Neural-network predictions (not simulated directly):

| formula | space group | case | functional | remark | result |
|---|---|---|---|---|---|
| tetragonal RhYSrO4 | I-42m, no. 121 | - | ML-r2SCAN+U | - | electron band mass 0.97 mₑ |
| Ga0.5In0.5As/Ga0.125In0.875P heterojunction (substrate: AlP0.4375Sb0.5625(001)) | - | - | ML-HSE06 + SOC | this method failed a lab check | valence-band offset (In0.5Ga0.5As minus In0.875Ga0.125P) 0.43 eV |
| TiN (001)/La2O3 (0001) interface | - | - | ML-r2SCAN+rVV10 | this method failed a lab check | interface separation energy 0.93 J/m^2 |
| SrZn2P2 (0001) [P-3m1]/GeO2 (10-10) [P3_121] | - | - | ML-r2SCAN+rVV10 with HSE06 band edges | - | valence-band offset (SrZn2P2 minus GeO2) 3.27 eV |
| Ga2AsP (110) contacted by Sc3RuC4 | - | - | ML-r2SCAN with HSE06 band edges | this method failed a lab check | n-type Schottky barrier 0.88 eV |
| rhombohedral Ga2Cr3V3 | R32, no. 155 | - | ML-r²SCAN | - | modulus of elasticity in shear 87 GPa |
| Ni3P (101) [I-4] contact to WS2 (0001) [P6_3/mmc] | - | - | ML-r2SCAN+rVV10 with HSE06 band edges | this method failed a lab check | n-type Schottky barrier 0.68 eV |
| orthorhombic AlFe3 | Pmmn, no. 59 | neutral vacant Al site (Va_Al), Al-rich | ML-r²SCAN | - | E_form 2.83 eV |